Estimates, from a fitted model

# ML-estimated band gap energy [electron volts]
Cs₃CuTe₀.₉₄Se₀.₀₆S₉, 1.87
Al₂MgSe₄ [No. 62], 3.33
V2Co2Te2O11 [P21/m], 2.35
Sr₁.₉Ca₀.₁NiWO₆, 3.16
O₂SbTl, 2.27
Rb3B0.75Al0.25P2, 1.98
CsLa₂O₆Sb, 4.33
Ba₂ErSbSe₆, 1.47